Estimated by a model fitted to DFT

formula; theory; remark; result
Co₂AlSi₂ (11-20) covered by CoPt (101); surrogate r2SCAN+rVV10; -; work of separation per unit area 3.7 J m⁻²
cubic gallium nitride (100) covered by TaNi₂ (001); surrogate r2SCAN+rVV10; this method failed a lab check: work of separation; work of separation per unit area 5.74 J m⁻²
Cmcm ZrSi2(010) on Fdd2 Ag2O3(010); surrogate r2SCAN+rVV10; this method failed a lab check: work of separation; work of separation per unit area 9.94 J m⁻²
Immm Ti3B4(001) on Pnma Ni2Si(101); surrogate r2SCAN+rVV10; -; work of separation per unit area 4.05 J m⁻²
trinickel boride (010) covered by silver (100); surrogate r2SCAN+rVV10; -; work of separation per unit area 3 J m⁻²
lanthanum indate (100) covered by tungsten diselenide (0001); surrogate r2SCAN+rVV10; -; work of separation per unit area 0.43 J m⁻²
Pt-ended PtCoO₂ (0001)/tungsten (110) interface; surrogate r2SCAN+rVV10; this method has passed no lab check, and failed one on pairs that react; interface separation energy 6.87 J m⁻²
TiIr₃ (111) covered by ditantalum nitride (11-2-1); surrogate r2SCAN+rVV10; -; work of separation per unit area 4.95 J m⁻²
PtAl (100) covered by ZrPtGe (100); surrogate r2SCAN+rVV10; -; work of separation per unit area 3.49 J m⁻²
cadmium telluride (111)B covered by MgPd (111); surrogate r2SCAN+rVV10; this method failed a lab check: work of separation; work of separation per unit area 1.67 J m⁻²
P63/mmc C(0001) on P6/mmm LaZn5(0001); surrogate r2SCAN+rVV10; -; work of separation per unit area 0.64 J m⁻²
ditungsten carbide (111) covered by PdGa (100); surrogate r2SCAN+rVV10; -; work of separation per unit area 3.39 J m⁻²
thorium oxyselenide (001) covered by magnesium oxide (100); surrogate r2SCAN+rVV10; -; work of separation per unit area 0.42 J m⁻²
lithium selenide (110) covered by titanium dioxide (110) [P4₂/mnm]; surrogate r2SCAN+rVV10; -; work of separation per unit area 0.59 J m⁻²
PrPt₂ (110) covered by niobium (110); surrogate r2SCAN+rVV10; -; work of separation per unit area 3.84 J m⁻²
palladium (100) covered by Nb₅Te₄ (100); surrogate r2SCAN+rVV10; -; work of separation per unit area 1.91 J m⁻²